# Estimates from a network trained on simulations for real and hypothetical materials (not calculations)

When C₁₀H₄I₄N₂O₂ in C2/c is calculated with ML-r²SCAN+rVV10, the E_f is 0.04 eV/atom.
We ran ML-HSEsol on ZnBeSe2 in Pna21 and found that its predicted band gap is 3.67 eV.
We ran ML-r2SCAN on Au and In on each other's sites in Sr2Au6In in P-3m1 (charge: 0) and found that its antisite pair formation energy (nearby sites) is 0.24 eV.
We ran ML-r²SCAN+rVV10 on Li (110) deposited on La₂SiO₅ (1̄01) (remark: this method failed a lab check) and found that its W_sep is 0.97 J/m2.
When ordered Ba₀.₅Sr₀.₅La₂PuO₆ in P4/mmm is calculated with ML-r²SCAN+U, the E_f is -3.55 eV/atom.
When the (011̄8) face of Th₄C₃N in R3̄m is calculated with ML-RPBE, the DFT-RPBE adsorption energy E_ads of O is -1.78 eV.
When the Ta₃Fe–a-HfO₂ interface is calculated with ML-r2SCAN (remark: a learned potential made the glass), the unrelaxed W_sep is 3.40 J/m2.
We ran ML-r2SCAN on Pd3Zn10 in Cm and found that its predicted band gap is 0.00 eV.
When the (110) face of YPS in Pnma (from the bulk band edges) is calculated with ML-HSE06, the VBM depth below vacuum is 4.80 eV.
We ran ML-r2SCAN on HfPd₂In in I4̄2m and found that its Drude plasma frequency is 3.59 eV.
We ran ML-HSE06 on an iron substitutional on zirconium (Fe_Zr) in yttrium zirconate in C2/m (remark: further charges may be stable) and found that its (+1/0) thermodynamic transition level above the valence band edge is 1.24 eV.
When one molybdenum and one copper atom with their lattice sites swapped in CuMoS₂ in P3̄ (charge: 0) is calculated with ML-r2SCAN, the antisite pair formation energy (nearby sites) is 3.77 eV.
We ran ML-r²SCAN+U on Zn₃Fe₂IrO₉ in C222 (calculated at 300 K) and found that its lattice thermal conductivity κ_pure of isotopically pure material is 5.8 W m-1 K-1.
When KIn8Si2HSe9 in Cm is calculated with ML-r²SCAN+rVV10, the elastic shear modulus is 11.3 GPa.
When non-crystalline aluminum yttrium lanthanum silicon oxide (Al₀.₄₇Y₀.₃₈La₀.₁Si₀.₀₅O₁.₅₂₅) is calculated with ML-r2SCAN (remark: a learned potential made the glass), the ΔE_form is -3.44 eV/atom.
When the ZnCdS (Zn content 37.5%)/InGaAs (In content 43.75%) heterojunction, pseudomorphic on Ge(110) is calculated with ML-HSE06 + SOC (remark: this method failed a lab check), the VBM of the first layer relative to the second layer is -1.65 eV.